Estimated by a model fitted to DFT

Task: estimate the estimated r²SCAN+rVV10 result for Ir(100)/LaS(100).
Answer: work per unit area to separate the interface into two free surfaces 2.95 J m-2

Task: estimate the estimated r²SCAN+rVV10 result for Cu$_{3}$TaTe$_{4}$(110)/Ge$_{3}$N$_{4}$(10-10).
Answer: work per unit area to separate the interface into two free surfaces 1.27 J m-2

Q: What does estimated r²SCAN+rVV10 give for Cmce Bi2TeO6(010) on I4/mmm Sr3Ti2O7(001)?
A: The work per unit area to separate the interface into two free surfaces is 1.45 J m-2.

Task: estimate the estimated r²SCAN+rVV10 result for Pd$_{3}$Sn(111)/YZn(111).
Answer: work per unit area to separate the interface into two free surfaces 2.86 J m-2

Task: estimate the estimated r²SCAN+rVV10 result for P-421c Pd4Se(110) on P-3m1 Ho2O2Se(01-11) (remark: this method failed a lab check: work of separation).
Answer: work per unit area to separate the interface into two free surfaces 1.51 J m-2

Task: estimate the estimated r²SCAN+rVV10 result for ScGe$_{2}$(021)/Ni$_{3}$S$_{2}$(10-11).
Answer: work per unit area to separate the interface into two free surfaces 1.65 J m-2

Task: estimate the estimated r²SCAN+rVV10 result for TiIr$_{3}$(100)/Ba$_{2}$PbO$_{4}$(001) (remark: this method failed a lab check: work of separation).
Answer: work per unit area to separate the interface into two free surfaces 2.49 J m-2

Task: estimate the estimated r²SCAN+rVV10 result for Pt$_{2}$Si(101)/Hf$_{3}$Si$_{2}$(100).
Answer: work per unit area to separate the interface into two free surfaces 3.77 J m-2

Task: estimate the estimated r²SCAN+rVV10 result for Nb$_{5}$Se$_{4}$(110)/MoP(10-10).
Answer: work per unit area to separate the interface into two free surfaces 1.53 J m-2

Q: What does estimated r²SCAN+rVV10 give for NiS(02-21)/BeTe(110) (remark: this method failed a lab check: work of separation)?
A: The work per unit area to separate the interface into two free surfaces is 0.68 J m-2.

Task: estimate the estimated r²SCAN+rVV10 result for Fm-3m NiSi2(111) on I4/mmm Pt2Si(101).
Answer: work per unit area to separate the interface into two free surfaces 2.49 J m-2

Q: What does estimated r²SCAN+rVV10 give for CuScS$_{2}$(11-20)/RbN$_{3}$(001)?
A: The work per unit area to separate the interface into two free surfaces is 0.82 J m-2.

Task: estimate the estimated r²SCAN+rVV10 result for I41md TaAs(001) on Pm-3m TiRu(100).
Answer: work per unit area to separate the interface into two free surfaces 4.98 J m-2

Q: What does estimated r²SCAN+rVV10 give for Cmc21 BaMgF4(010) on R-3m TlBiS2(10-14)?
A: The work per unit area to separate the interface into two free surfaces is 0.51 J m-2.

Task: estimate the estimated r²SCAN+rVV10 result for ThSe(100)/TmMg(100).
Answer: work per unit area to separate the interface into two free surfaces 1.55 J m-2

Q: What does estimated r²SCAN+rVV10 give for MnIr(101)/AlTi$_{4}$N$_{3}$(0001)?
A: The work per unit area to separate the interface into two free surfaces is 4.89 J m-2.